Values estimated by a neural network for materials that may not exist

A H interstitial defect (H_i) in CuGaOS (P2_1/c, no. 14) was studied in an ML model of the study of a defect (r2SCAN, against HSE06's band edges) (remark: further charges may be stable), where its energy of formation of the defect with the Fermi energy at the gap centre, in the growth limit that favours it equals 1.41 eV.